ML-r²SCAN+rVV10 with HSE06 band edges gives a hexagonal indium nitride (112̄0)/cubic carbon(110) heterostructure a valence offset (film less substrate) of -0.1 eV. ML-r²SCAN+rVV10 with HSE06 band edges gives an orthorhombic magnesium silicon nitride (010)/trigonal selenium(101̄0) heterostructure a valence offset (film less substrate) of -1.2 eV. an ML model of a dielectric-dependent hybrid + spin-orbit coupling gives the β-AlGaO₃–β-Al₀.₂₅In₀.₂₅Ga₁.₅O₃ heterointerface, (2̄01) orientation, at the in-plane lattice constant of β-Al₀.₇₅Ga₁.₂₅O₃ (remark: this method failed a lab check) an electron barrier from the first layer into the second of -0.8 eV. ML-HSE06 predicts that monoclinic KBe₂B₃O₇ (C2/c) has an electronic permittivity of 2.4. ML-r²SCAN with HSE06 band edges gives Ti on Se's site in BePtSe3 (C2/m) (in the growth that favours it most) (remark: further charges may be stable) a formation energy with Fermi level in mid gap of 3.6 eV. ML-r2SCAN predicts that monoclinic Ho₂O₂(SeO₄) (C2/c) has a static dielectric constant of 13. ML-GW (G0W0 from r²SCAN) predicts that tetragonal SrAgSF (P4/nmm) has a predicted band gap of 2.7 eV. ML-r2SCAN gives HfTiV6 (P4/mmm) a plasma frequency of 3.0 eV.